{"compound": "LiCuAl2S4", "space_group": "I-4", "method": "ML-r2SCAN+rVV10", "isotropic average of the lattice thermal conductivity tensor at 300 K without isotopic disorder (phonon Boltzmann equation, r2SCAN meta-GGA) [W/mK]": 9}
{"compound": "BaMoTeO5F2", "space_group": "P21/c", "system": "at 300 K", "method": "ML-r2SCAN", "monoisotopic lattice thermal conductivity [W/mK]": 1.0}
{"compound": "Be2BN2F", "space_group": "Pnma", "system": "at 300 K", "method": "ML-r2SCAN", "monoisotopic lattice thermal conductivity [W/mK]": 32}
{"compound": "ScCrS3", "space_group": "Pnma", "system": "at 300 K", "method": "ML-r2SCAN", "monoisotopic lattice thermal conductivity [W/mK]": 5}
{"compound": "Cs2MnF5", "space_group": "P4/mmm", "system": "at 300 K", "method": "ML-r2SCAN+U", "monoisotopic lattice thermal conductivity [W/mK]": 1.0}
{"compound": "ScSbO4", "space_group": "Pbcn", "method": "ML-r2SCAN", "isotropic average of the lattice thermal conductivity tensor at 300 K without isotopic disorder (phonon Boltzmann equation, r2SCAN meta-GGA) [W/mK]": 14}
{"compound": "Na2Si2S5", "space_group": "Cmcm", "system": "at 300 K", "method": "ML-r2SCAN", "monoisotopic lattice thermal conductivity [W/mK]": 0.6}
{"compound": "Hg2GeO3", "space_group": "Cm", "method": "ML-r2SCAN", "isotropic average of the lattice thermal conductivity tensor at 300 K without isotopic disorder (phonon Boltzmann equation, r2SCAN meta-GGA) [W/mK]": 2.7}